Predictions of a model fitted to DFT (not first-principles results)

Task: estimate the ML-r2SCAN with HSE06 band edges result for I_O in monoclinic InSbO₄ [P2₁/c] (remark: further charges may be stable).
Answer: (+1/0) charge transition level above the VBM 2.7 eV

Task: estimate the ML-r2SCAN+rVV10 result for Cr(110) on Mo-ended Mo2B(001) (CuAl2 structure) (remark: this method failed a lab check).
Answer: separation work 4.9 J m-2